These calculated values have been blurred a little, so none is exact

compound	symmetry	case	theory	remark	result
cubic diamond (C)	-	nearest-neighbor pair of interstitial hydrogen and interstitial carbon	approximate HSE06	-	transition level below conduction band (+1/0) 3.91 eV
4H-SiC	-	V_Si vacancy beside an Al_Si substitution	approximate HSE06	Al_Si–v_Si(+1) can rearrange into a lower defect; Al_Si–v_Si(0) can rearrange into a lower defect; Al_Si–v_Si can rearrange into a lower defect; at or just beyond a band edge in HSE06	depth of the +1/0 level below the CBM 3.12 eV
β-Si3N4	-	C substituting for Si	approximate HSE06	-	+1/0 transition level relative to the CBM (downward) 5.78 eV
In0.5Ga0.5As, with In and Ga in alternate (001) planes (the real alloy is mostly random)	-	Sn-on-In substitution in the first coordination shell of a vacant In site	approximate HSE06	Sn_In–v_In can rearrange into a lower defect	ε(-1/-2) measured down from the conduction band edge 0.02 eV
SiGe, ordered as zinc blende (the real alloy is random)	-	B_Si-V_Si complex	approximate HSE06	B_Si–v_Si(-3) can rearrange into a lower defect; B_Si–v_Si can rearrange into a lower defect	E_C − ε(-2/-3) 0.44 eV
diamond cubic Si	-	Sb at a site normally held by Si in the first coordination shell of Te on the Si sublattice	approximate HSE06	-	transition level below conduction band (+3/+2) 1.25 eV
MgO	Fm-3m	Mg monovacancy as a nearest neighbour of the Mg monovacancy	approximate HSE06	-	-2/-3 transition level relative to the CBM (downward) 4.7 eV
monoclinic ZrO2	P21/c	Sr_Zr-Sr_Zr pair	approximate HSE06	the host may rearrange around Sr_Zr–Sr_Zr(-2)	transition level below conduction band (-2/-4) 2.84 eV
wurtzite AlN	-	Hf on Al's site next to interstitial N	approximate HSE06	-	0/-2 level below the conduction band minimum 1.27 eV
Hf0.5Zr0.5O2 in hafnia's polar orthorhombic form, with Hf and Zr in alternate (001) planes	-	Y on the Zr sublattice and substitutional Ta on the Hf site side by side	approximate HSE06	some electrons of Ta_Hf–Y_Zr(-3) may be the host's own; some electrons of Ta_Hf–Y_Zr(-4) may be the host's own	transition level below conduction band (-3/-4) 0.26 eV